A fitted model's guesses for possibly hypothetical materials

Zr$_{44}$Fe$_{31}$La$_{16}$B$_9$ glass / ML-r2SCAN (remark: a learned potential made the glass) / density: 6.6 g/cm^3
tetragonal Cu1 La14 Mn7 Ni3 O39 (P4/mmm, No. 123) / ML-r2SCAN+U (remark: without LO-TO splitting) / top zone-centre optical mode: 690 cm^-1